{"formula": "cubic Zr4Os2Sr", "sg": "Fd-3m, #227", "xc": "ML-r2SCAN", "bulk elastic modulus [GPa]": 105}
{"formula": "trigonal La3YAl8", "sg": "P3m1, #156", "xc": "ML-r2SCAN", "bulk elastic modulus [GPa]": 72}
{"formula": "tetragonal Nb2RuPd", "sg": "P4/mmm, #123", "xc": "ML-r2SCAN", "bulk elastic modulus [GPa]": 223}
{"formula": "Rh7IrPt4", "sg": "P-3m1", "xc": "ML-r2SCAN", "bulk elastic modulus [GPa]": 283}
{"formula": "Y10Pt5Bi", "sg": "P4/nbm", "xc": "ML-r2SCAN", "bulk elastic modulus [GPa]": 73}
{"formula": "RaPtSn3", "sg": "I4mm", "xc": "ML-r2SCAN", "bulk elastic modulus [GPa]": 65}
{"formula": "orthorhombic ordered MnGa0.5In0.5", "sg": "Pmmm, #47", "xc": "ML-r2SCAN", "bulk elastic modulus [GPa]": 79}
{"formula": "monoclinic K4CuAgSb2", "sg": "C2/m, #12", "xc": "ML-r2SCAN+rVV10", "bulk elastic modulus [GPa]": 21.3}
{"formula": "rhombohedral Ti14C13Bi", "sg": "R3m, #160", "xc": "ML-r2SCAN", "bulk elastic modulus [GPa]": 222}
{"formula": "monoclinic MnRb4Ti", "sg": "C2/m, #12", "xc": "ML-r2SCAN", "bulk elastic modulus [GPa]": 8.0}
{"formula": "monoclinic In2WO5", "sg": "P21, #4", "xc": "ML-r2SCAN", "bulk elastic modulus [GPa]": 125}
{"formula": "triclinic Li2Zn3PbTe3SeS2", "sg": "P1, #1", "xc": "ML-r2SCAN+rVV10", "bulk elastic modulus [GPa]": 40.2}
{"formula": "orthorhombic TlGeF4", "sg": "Pnma, #62", "xc": "ML-r2SCAN+U", "bulk elastic modulus [GPa]": 22.0}
{"formula": "orthorhombic PaMnSi2", "sg": "Cmcm, #63", "xc": "ML-r2SCAN+rVV10", "bulk elastic modulus [GPa]": 123}
{"formula": "triclinic MoTi6N8", "sg": "P-1, #2", "xc": "ML-r2SCAN", "bulk elastic modulus [GPa]": 280}
{"formula": "rhombohedral DyUN2", "sg": "R-3m, #166", "xc": "ML-r2SCAN", "bulk elastic modulus [GPa]": 177}